Surrogate-model predictions for possibly hypothetical materials

Calculations on O migration by the interstitial mechanism in BiSc3O6 (space group Pc) (path: the easiest) with ML-r2SCAN on a learned potential's paths yield a barrier height for migration of 1.19 eV.
With ML-r2SCAN+rVV10 with HSE06 band edges, we obtain for the single-layer phosphorene/TiS2 interface (remark: this method failed a lab check) a ΦBn of 1.31 eV.
Calculations on cadmium on the copper site in monoclinic Cd2Cu4SiBi2Te3S8 (space group Pm) with ML-r2SCAN with HSE06 band edges (remark: further charges may be stable) yield a (1+/0) CTL above the VBM of 1.17 eV.
Calculations on CaSiAs2 (space group I-42d) with ML-DFT (r2SCAN) yield a high-frequency dielectric constant of 9.5.
Calculations on monoclinic Hf10Mg2Sn3O28 (space group Cc) (at T = 300 K) with ML-DFT (r2SCAN) yield a lattice thermal conductivity κ_pure of isotopically pure material of 5.0 W/m-K.
With ML-DFT (r2SCAN), we obtain for the Rh2P/6H-SiC(0001) interface an interface energy E_int of 1.47 J/m².
Calculations on magnesium dissolved at low concentration in alpha-Cr with ML-DFT (r2SCAN) yield a solution energy E_sol (elemental solute reference) of 1.29 eV.
With ML-DFT (r2SCAN), we obtain for the YAu/AlN(10-10) interface an interface energy E_int of 1.14 J/m².
Calculations on cubic Cu3TaSe2S2 (space group F-43m) with ML-r2SCAN+rVV10 yield a bulk modulus B0 of 46.8 GPa.
With ML-r2SCAN+rVV10, we obtain for a (101)-oriented orthorhombic YSbSe3 surface (space group Pnma) a surface energy σ of 0.39 J/m².
Calculations on rhombohedral Tl4YNp3S8 (space group R-3m) with ML-r2SCAN+rVV10 yield a formation energy from the elements of -1.57 eV atom⁻¹.
Calculations on a (301)-oriented tetragonal Fe5Pt4 surface (space group I4/mmm) with ML-DFT (r2SCAN) yield a surface energy σ of 1.85 J/m².
With ML-r2SCAN, quasi-harmonic to first order, we obtain for CaZrO2 (space group P63/mmc) an αV/3 at room temperature (r2SCAN) of 8.6 ppm/K.
With ML-r2SCAN+rVV10 with HSE06 band edges, we obtain for AlInN2(100) [wurtzite (11-20)]/Ge2Sb2Te5(0001) a valence-band offset (AlInN2 minus Ge2Sb2Te5) of -0.98 eV.
Calculations on monoclinic Ge6H8N4O4 (space group P2_1) with ML-hybrid DFT (HSE06) yield an estimated Eg of 4.61 eV.
With ML-DFT (r2SCAN), we obtain for orthorhombic Ta7Ti5 (space group Cmmm) a modulus of rigidity of 46.8 GPa.